Estimates for ideal, clean interfaces

Within surrogate r2SCAN+rVV10, cubic ZrRh3(100)/stannite-type Cu2CdGeTe4(001) (remark: this method failed a lab check: work of separation) is found to have an interfacial work of separation of 2.64 J m⁻².